Estimated by a model fitted to DFT

Bi2Al4O9(100) on top of RuSi(110) by surrogate r2SCAN+rVV10 → interfacial work of separation 0.6 J/m2
Li(111) on top of YB6(111) by surrogate r2SCAN+rVV10 → interfacial work of separation 1.35 J/m2
LaBO3(011) on top of TlF3(010) by surrogate r2SCAN+rVV10 → interfacial work of separation 1.05 J/m2
Ir(100) on top of trigonal Si3N4(10-10) by surrogate r2SCAN+rVV10 (remark: this method failed a lab check: work of separation) → interfacial work of separation 3.28 J/m2
CoSi2(111) on top of PbI2(0001) by surrogate r2SCAN+rVV10 (remark: this method failed a lab check: work of separation) → interfacial work of separation 0.35 J/m2
I4/mmm La2BiO2(101) on Cm B4C(010) by surrogate r2SCAN+rVV10 (remark: this method failed a lab check: work of separation) → interfacial work of separation 2 J/m2
P-3m1 Sc2C(0001) on Pmmn Cu3Al(100) by surrogate r2SCAN+rVV10 → interfacial work of separation 3.08 J/m2
Ta4N5(001) on top of TaAs2(20-1) by surrogate r2SCAN+rVV10 → interfacial work of separation 1.72 J/m2
Mg3Sb2(0001) on top of Sb2Se3(100) by surrogate r2SCAN+rVV10 → interfacial work of separation 0.44 J/m2
Ba(110) in contact with TiO2(001) (anatase type) by surrogate r2SCAN+rVV10 (remark: this method failed a lab check: a work of adhesion's change between two substrates) → interfacial work of separation 1.9 J/m2
Pnma SnS(100) on Pnnm CaBr2(010) by surrogate r2SCAN+rVV10 → interfacial work of separation 0.21 J/m2
I4/mmm Pt2Si(112) on Pa-3 RuS2(100) by surrogate r2SCAN+rVV10 (remark: this method failed a lab check: work of separation) → interfacial work of separation 1.71 J/m2
NbB(010) on top of Gd2BiO2(001) by surrogate r2SCAN+rVV10 → interfacial work of separation 3.05 J/m2
Ru(10-10) on top of PrMg(110) by surrogate r2SCAN+rVV10 → interfacial work of separation 3.76 J/m2
P42/mnm ZnSb2O6(100) on Fm-3m NaH(100) by surrogate r2SCAN+rVV10 → interfacial work of separation 0.66 J/m2
Pd4S(110) on top of CoF2(101) by surrogate r2SCAN+rVV10 (remark: this method failed a lab check: work of separation) → interfacial work of separation 1.09 J/m2